Values estimated by a neural network for real and hypothetical materials (not simulated directly).

| Formula | Symmetry | Theory | Result |
|---|---|---|---|
| CdCu2O3 | Cc | ML-DD-r²SCANH with spin-orbit coupling | DD-r2SCANH minimum direct gap minus fundamental gap 0.036 eV |
| HgSnF₆ | R3̄ | ML-r²SCAN shifted to the HSE06 gap | long-wavelength refractive index 1.541 |